These calculated values have been blurred a little, so none is exact

We ran approximate hybrid DFT (HSE06) on a substitutional barium impurity at the hafnium site next to a substitutional tantalum impurity at the hafnium site in monoclinic HfO2 in P21/c (remark: the host may rearrange around Ba_Hf(0)) and found that its E_bind (isolated defects minus complex) for neutral pair from neutral constituents is 3.65 eV.
When a substitutional manganese impurity at the gallium site next to a beryllium interstitial defect in GaN is calculated with approximate hybrid DFT (HSE06), the E_bind (isolated defects minus complex) for (Mn_Ga-Be_i)^• formed from Mn_Ga′ + Be_i^•• is 1.1 eV.
When a substitutional gallium impurity at the tin site next to a hydrogen interstitial defect in α-SnO is calculated with approximate hybrid DFT (HSE06), the E_bind (isolated defects minus complex) for neutral pair from neutral constituents is 2.81 eV.
When a substitutional boron impurity at the silicon site next to a carbon self-interstitial in 4H-SiC is calculated with approximate hybrid DFT (HSE06), the E_bind (isolated defects minus complex) for (B_Si-C_i)^× formed from B_Si′ + C_i^• is 3.51 eV.